Values estimated by a neural network for known or invented materials:

Compound, Space group, Functional, Resistivity at 300 K [μΩ cm]
tetragonal TaPd3, I4/mmm, ML-r²SCAN, 10.2
orthorhombic Ni3Si2, Fdd2, ML-r²SCAN, 32.5
tetragonal LaRu2Si2, I4/mmm, ML-r²SCAN, 16.5
trigonal BaAg2P2, P-3m1, ML-PBEsol + spin-orbit coupling, 35.1
B1 cerium phosphide, -, ML-r²SCAN, 29.4
orthorhombic Hf3Ni4Si4, Immm, ML-r²SCAN, 38.4
orthorhombic InCo2Sn3, Cmmm, ML-PBEsol, 26.8
tetragonal Na3Cu6GeP8, I4/mmm, ML-r²SCAN, 30.6